A machine-learned model estimated all of the following values to approximate the stated functional; they are not calculations or measurements. Some random noise has been added.

For the binding energy (separated minus paired, all defects neutral) for the Si vacancy in SiGe (F-43m) after capturing a single Ag interstitial, the ML-predicted HSE06 value is 3.4 eV.
Estimated dopant segregation energy (best interface site relative to the semiconductor interior, negative if the interface is preferred) for C on the Si sublattice at the Si(110) face beneath a layer of SrGe (remark: an idealized interface) (ML-predicted r2SCAN): -0.47 eV.
[ML-predicted r2SCAN] The relaxed film-substrate work of separation for an interface holding C at 0.17 monolayer coverage between Mo(110) and ZrN(110) (rock salt structure) (remark: not checked against measurements) is about 3.0 J/m2.
ML-predicted HSE06 | a complex of Mo at a site normally held by Si and substitutional Zr at nearest-neighbour separation in silicon | pair binding energy (neutral charge states, negative if unbound) | 2.3 eV
Entry for Al(001) on C40-type TaSi2(11-21) with 9.6e14 atoms/cm² of O where the two meet (remark: not checked against measurements): ML-predicted r2SCAN relaxed separation work = about 0.59 J/m².
For the relaxed film-substrate work of separation for Ti-ended 211 MAX-type Ti2GaC(0001) coated with Mg(0001), with 7.0e14 atoms/cm² of Mg at the boundary (remark: this method has passed no lab check, and failed one on pairs that react), the ML-predicted r2SCAN+rVV10 value is 1.8 J/m2.
For the Nb interstitial sitting between the Hf5Ge3 (Mn5Si3 type) film and the Si(110) surface (remark: an idealized interface), the ML-predicted r2SCAN segregation energy is about -2.9 eV.
ML-predicted HSE06 predicts the defect-pair binding energy (all species neutral, positive for attraction) for a defect pair in GeO2 (P42/mnm) with an interstitial Sc atom next to an extra Fe atom between lattice sites to be -0.8 eV.
With ML-predicted r2SCAN, the interfacial work of separation (both surfaces relaxed, impurity retained by the one that binds it more strongly) for In(101) in contact with aluminium diboride-type ScB2(10-11) across an interface containing Cl at an areal density of 13.1 nm^-2 (remark: not checked against measurements) is 1.21 J/m².
Method: ML-predicted r2SCAN; property: segregation energy; structure: one N atom in an interstitial position at the plane of contact between Pb (fcc) and Si(001) (remark: an idealized interface); value: -1.8 eV.
Our ML-predicted HSE06 estimate of the pair binding energy for Fe occupying one Sc site and the Zr_i defect on neighbouring sites in Sc2O3 (Ia-3) (remark: all defects neutral) is 4.8 eV.
The ML-predicted r2SCAN+rVV10 value of the interfacial work of separation for the Au(001)/bixbyite-type In2O3(110) interface with an amount of F equivalent to 1.11 ML (remark: this method failed a lab check: a work of adhesion's change between two substrates) is 1.5 J/m².
The ML-predicted r2SCAN+rVV10 functional places the relaxed work of separation (impurity left on the energetically preferred surface) for a film of Sc(0001) on B-ended aluminium diboride-type ZrB2(0001) with an amount of Zr equivalent to 1.14 ML at the interface (remark: this method has passed no lab check, and failed one on pairs that react) at 4.09 J/m2.
Estimated pair binding energy for the nearest-neighbour configuration of a vacancy left by a missing Al atom and Sn substituting for Al in AlAs (F-43m) (remark: all defects neutral) (ML-predicted HSE06): 1.8 eV.
